{"compound": "a-HfO2–Pt3Ni interface", "method": "ML-r2SCAN", "remark": "a learned potential made the glass; this method failed a lab check", "effective work function [eV]": 4.97}